Learned estimates of DFT results for possibly hypothetical materials.

ML-HSE06 hybrid DFT gives a (110) slab of K2Mg2FeH8 in Pbam, #55 (from the bulk band edges) a CBM depth below vacuum of 0.29 eV. ML-r2SCAN meta-GGA predicts that CoRu3 in Pmmn, #59 has a largest local spin moment inside an integration sphere of 1.48 μ_B. ML-r2SCAN meta-GGA predicts that TmFe2C2 in I4/mmm, #139 has a highest plasma frequency ωp in any direction of 4.43 eV. ML-r2SCAN meta-GGA gives Sn2BrF3 in C2221, #20 a maximum longitudinal piezoelectric strain coefficient of 3.6 pC/N. ML-r2SCAN shifted to the HSE06 gap predicts that Ba3AlWN5 in Cm, #8 has an optical absorption edge at 10 μm⁻¹ (direct transitions only) of 3.47 eV. ML-r2SCAN+SOC predicts that Sr4Sb2O9 in P21/c, #14 has a VB spin splitting of 0.00 meV. ML-r2SCAN meta-GGA gives Ho4IrCo2 in R-3m a universal anisotropy index A^U of 0.42. ML-r2SCAN+rVV10 gives C6H8CuN6O8 in P21/c, #14 a net spin moment of 0.022 μB/atom. ML-r2SCAN+rVV10 gives Ba2PbS4 in Ama2, #40 a phonon free energy at 200 K of -4.3 meV atom⁻¹. ML-r2SCAN meta-GGA predicts that LaCa5Pt6 in Cmmm, #65 has a minimum reflectance of the dip of 48.9 %. ML-r2SCAN+rVV10 with HSE06 band edges predicts that Hg on Sn's site in TiSn3O8 in P-3m1 (remark: further charges may be stable) has a (0/-) thermodynamic transition level below the conduction band edge of 2.70 eV. ML-r2SCAN meta-GGA gives Ca3TaN4 in Cmmm, #65 a ρλ of 25.5 ×10⁻¹⁶ Ω m². ML-r2SCAN meta-GGA gives TiV4Fe3Ir4Rh4 in Pmmm a degree of transport spin polarisation of -12 %. ML-r2SCAN meta-GGA predicts that SrZr2Pt2 in I4/mmm, #139 has a reflectivity for light of wavelength 650 nm of 44.6 %. ML-r2SCAN+U gives Ag5V12O32 in Cm, #8 a log-log slope of magnetic moment versus volume of 0.16. ML-r2SCAN+rVV10 gives ordered Sr3As0.5P1.5 in R3, #146 a C11 of 56 GPa.